ML-r2SCAN predicts that SrNa$_2$TiS$_4$ in I222 has a strongest infrared line's intensity of 715 km/mol.
ML-r2SCAN+U and HSE06 gives (O$_2$)Mn$_2$F$_9$ in C2/c a strongest infrared line's intensity of 1033 km/mol.
ML-r2SCAN gives LaBiO2F2 in Pbam a strongest infrared line's intensity of 984 km/mol.
ML-r2SCAN+U and HSE06 gives Ga3CrO6 in P2/c a strongest infrared line's intensity of 1310 km/mol.
ML-r2SCAN+U and HSE06 predicts that MgNiF4 in P21/c has a strongest infrared line's intensity of 354 km/mol.
ML-r2SCAN predicts that Li$_2$In$_2$GeS$_6$ in P2$_1$/c has a strongest infrared line's intensity of 462 km/mol.
ML-r2SCAN and HSE06 predicts that Ba$_3$CuIrO$_6$ in C2/c has a strongest infrared line's intensity of 1175 km/mol.
ML-r2SCAN gives Sr$_3$Ti$_6$Ga$_8$S$_6$O$_{21}$ in P2$_1$ a strongest infrared line's intensity of 3544 km/mol.
ML-r2SCAN+U and HSE06 gives MnScAlF$_6$ in Pnma a strongest infrared line's intensity of 590 km/mol.
ML-r2SCAN predicts that Tl$_2$(SO$_4$)(TeO$_3$)$_2$ in P4/nnc has a strongest infrared line's intensity of 2639 km/mol.
ML-r2SCAN and HSE06 gives IrO₆Sr₂Zn in Fm-3m, #225 a strongest infrared line's intensity of 4545 km/mol.
ML-PBEsol+U gives Ba$_2$CuMoO$_6$ in Fm$\bar{3}$m a strongest infrared line's intensity of 6175 km/mol.
ML-r2SCAN+U and HSE06 predicts that MnGaTaO$_6$ in P4$_2$nm has a strongest infrared line's intensity of 3062 km/mol.
ML-r2SCAN gives Ba3SrF8 in I4/mmm a strongest infrared line's intensity of 1300 km/mol.
ML-r2SCAN predicts that Ga$_2$(CN$_2$)$_3$ in R$\bar{3}$c has a strongest infrared line's intensity of 9030 km/mol.
ML-r2SCAN predicts that Li2Be2Ga6SiS14 in P2/m has a strongest infrared line's intensity of 1463 km/mol.
ML-r2SCAN gives CsCrTe2 in R3m a strongest infrared line's intensity of 321 km/mol.
ML-r2SCAN+rVV10 and r2SCAN predicts that Sr$_2$SiTe$_2$Se$_2$ in P2$_1$/m has a strongest infrared line's intensity of 321 km/mol.
ML-r2SCAN gives RaCu$_3$O$_4$ in P1 a strongest infrared line's intensity of 973 km/mol.
ML-r2SCAN and HSE06 predicts that Sc$_2$CuO$_4$ in I4/mmm has a strongest infrared line's intensity of 2220 km/mol.
ML-r2SCAN predicts that BaZr4(PO4)6 in R-3 has a strongest infrared line's intensity of 10453 km/mol.
ML-r2SCAN+rVV10 and r2SCAN gives HgBaS$_2$ in I$\bar{4}$2d a strongest infrared line's intensity of 422 km/mol.
ML-r2SCAN predicts that Sn(SeO3)2 in P21/c has a strongest infrared line's intensity of 1633 km/mol.
ML-r2SCAN+rVV10 and r2SCAN predicts that GaSe2 in P-1 has a strongest infrared line's intensity of 161 km/mol.